Machine-learning estimates, not calculations

We ran ML-predicted r2SCAN+rVV10 on the interface between Na(110) and SnO2(110) (rutile type) (remark: this method failed a lab check: a work of adhesion's change between two substrates) and found that its work of separation is 1.9 J/m². We ran ML-predicted r2SCAN+rVV10 on a tetragonal TeO2(110)/ε-GaSe(0001) stack and found that its work of separation is 0.2 J/m².